Surrogate-model predictions

With ML-predicted HSE06 hybrid DFT, we obtain for the silicon–fluorine complex (SiN–FN) in hexagonal GaN an E_bind ((F_N–Si_N)[2+] from F_N[2+] + Si_N[0], > 0 is attractive) of 0.36 eV.
Calculations on the iron–carbon complex (FeHf–CZr) in HfZrO4 (hafnium zirconium oxide) in Pc (alloy with ordered site occupancy) with ML-HSE06 hybrid DFT yield an E_bind (neutral defects, > 0 is attractive) of 0.65 eV.
Calculations on Ag on Si's site next to Al on Si's site in diamond cubic Si in Fd-3m with surrogate HSE06 hybrid DFT yield an E_bind (neutral defects, > 0 is attractive) of 1.37 eV.
With estimated HSE06 hybrid DFT, we obtain for the lanthanum–indium complex (LaMo–InMo) in molybdenite (MoS2) in P63/mmc an E_bind (n-type limit, EF = Ec, > 0 is attractive) of -0.7 eV.
Calculations on the fluorine–nitrogen complex (F_i–N_Ge) in alpha-Ge with ML-predicted HSE06 hybrid DFT yield an E_bind ((N_Ge–F_i)[2−] from N_Ge[−] + F_i[−], > 0 is attractive) of 0.31 eV.
With surrogate HSE06 hybrid DFT, we obtain for the iron–tantalum complex (Fe_i–Ta_Sn) in rutile O2Sn in P42/mnm an E_bind (p-type limit, EF = Ev, > 0 is attractive) of -1.05 eV.
Calculations on the titanium–titanium complex (TiW–TiW) in 2H-Se2W in P63/mmc with ML-predicted HSE06 hybrid DFT yield an E_bind (neutral defects, > 0 is attractive) of 0.11 eV.
Calculations on the chlorine–arsenic complex (ClO–AsO) in sapphire (Al2O3) with ML-HSE06 hybrid DFT yield an E_bind (neutral defects, > 0 is attractive) of 5.28 eV.
With ML-estimated HSE06 hybrid DFT, we obtain for a magnesium-for-cerium substitution next to an iron-for-cerium substitution in ceria (CeO2) an E_bind ((Fe_Ce–Mg_Ce)[0] from Fe_Ce[0] + Mg_Ce[0], > 0 is attractive) of 0.84 eV.
With ML-estimated HSE06 hybrid DFT, we obtain for Na on Al's site next to Se on As's site in zinc-blende AlAs in F-43m an E_bind ((Na_Al–Se_As)[−] from Na_Al[2−] + Se_As[+], > 0 is attractive) of 1.26 eV.
With estimated HSE06 hybrid DFT, we obtain for Ga on Al's site next to Se on N's site in wurtzite AlN in P63mc an E_bind (EF = Ev + Eg/2, > 0 is attractive) of 0.13 eV.
With ML-estimated HSE06 hybrid DFT, we obtain for As on Hf's site next to La on Hf's site in HfSiO4 in I41/amd an E_bind ((As_Hf–La_Hf)[2+] from As_Hf[+] + La_Hf[+], > 0 is attractive) of 0.21 eV.
With ML-predicted HSE06 hybrid DFT, we obtain for the boron–aluminum complex (BY–AlY) in cubic O3Y2 in Ia-3 an E_bind ((Al_Y–B_Y)[+] from Al_Y[0] + B_Y[+], > 0 is attractive) of 0.83 eV.
With surrogate HSE06 hybrid DFT, we obtain for S on P's site next to a vacancy of P in zinc-blende GaP in F-43m an E_bind (p-type limit, EF = Ev, > 0 is attractive) of -0.5 eV.
With ML-estimated HSE06 hybrid DFT, we obtain for the silicon–arsenic complex (SiZr–AsZr) in monoclinic O2Zr in P21/c an E_bind ((As_Zr–Si_Zr)[−] from As_Zr[−] + Si_Zr[0], > 0 is attractive) of 0.51 eV.
Calculations on the nitrogen–manganese complex (N_i–Mn_i) in tetragonal GeO2 with ML-estimated HSE06 hybrid DFT yield an E_bind ((Mn_i–N_i)[3+] from Mn_i[2+] + N_i[+], > 0 is attractive) of 0.8 eV.
With ML-predicted HSE06 hybrid DFT, we obtain for the fluorine–arsenic complex (F_i–As_O) in low quartz (O2Si) an E_bind ((As_O–F_i)[0] from As_O[+] + F_i[−], > 0 is attractive) of 3.12 eV.
With ML-estimated HSE06 hybrid DFT, we obtain for the vacancy–oxygen complex (VTi–OTi) in anatase O2Ti in I41/amd an E_bind ((O_Ti–Vac_Ti)[2−] from O_Ti[0] + Vac_Ti[2−], > 0 is attractive) of 1.37 eV.
With surrogate HSE06 hybrid DFT, we obtain for Sn on Hf's site next to Te on O's site in monoclinic HfO2 in P21/c an E_bind (neutral defects, > 0 is attractive) of 0.78 eV.
Calculations on the zinc–zirconium complex (Zn_i–Zr_Zn) in B4 OZn with surrogate HSE06 hybrid DFT yield an E_bind (n-type limit, EF = Ec, > 0 is attractive) of -0.63 eV.
With ML-predicted HSE06 hybrid DFT, we obtain for the beryllium–indium complex (Be_i–In_Ga) in beta-Ga2O3 an E_bind (n-type limit, EF = Ec, > 0 is attractive) of 0.19 eV.
Calculations on Sn on Ge's site next to interstitial C in zinc-blende SiGe in F-43m (an ordered alloy) with ML-HSE06 hybrid DFT yield an E_bind (neutral defects, > 0 is attractive) of 0.26 eV.
Calculations on the tungsten–oxygen complex (WSi–OSi) in sinoite (N2OSi2) with ML-HSE06 hybrid DFT yield an E_bind ((O_Si–W_Si)[−] from O_Si[−] + W_Si[0], > 0 is attractive) of 1.76 eV.
Calculations on Cu on Ca's site next to O on F's site in CaF2 in Fm-3m with estimated HSE06 hybrid DFT yield an E_bind ((Cu_Ca–O_F)[0] from Cu_Ca[0] + O_F[0], > 0 is attractive) of 1.13 eV.
With estimated HSE06 hybrid DFT, we obtain for Nb on Mg's site next to Ti on Mg's site in MgO in Fm-3m an E_bind ((Nb_Mg–Ti_Mg)[+] from Nb_Mg[+] + Ti_Mg[0], > 0 is attractive) of 0.39 eV.
Calculations on the zinc–molybdenum complex (ZnZr–MoZr) in zircon-type O4SiZr with ML-estimated HSE06 hybrid DFT yield an E_bind ((Mo_Zr–Zn_Zr)[−] from Mo_Zr[+] + Zn_Zr[2−], > 0 is attractive) of 0.71 eV.
Calculations on the yttrium–tungsten complex (YBe–WBe) in α-BeO with estimated HSE06 hybrid DFT yield an E_bind ((W_Be–Y_Be)[2−] from W_Be[−] + Y_Be[−], > 0 is attractive) of 2.41 eV.
Calculations on Al on Si's site next to interstitial vanadium (V, which isn't a vacancy) in 4H-SiC in P63mc with ML-HSE06 hybrid DFT yield an E_bind (n-type limit, EF = Ec, > 0 is attractive) of 0.21 eV.
Calculations on Ga on P's site next to Ge on In's site in zinc-blende InP in F-43m with surrogate HSE06 hybrid DFT yield an E_bind (p-type limit, EF = Ev, > 0 is attractive) of 0.01 eV.
Calculations on the cadmium–bromine complex (CdIn–BrO) in bixbyite In2O3 with estimated HSE06 hybrid DFT yield an E_bind ((Br_O–Cd_In)[2+] from Br_O[+] + Cd_In[+], > 0 is attractive) of 1.22 eV.
With estimated HSE06 hybrid DFT, we obtain for the hafnium–gallium complex (HfSi–GaN) in beta-N4Si3 an E_bind ((Ga_N–Hf_Si)[2+] from Ga_N[2+] + Hf_Si[0], > 0 is attractive) of 1.27 eV.
With ML-predicted HSE06 hybrid DFT, we obtain for the selenium–calcium complex (SeC–CaC) in cubic diamond (C) an E_bind ((Ca_C–Se_C)[2+] from Ca_C[0] + Se_C[2+], > 0 is attractive) of 3.16 eV.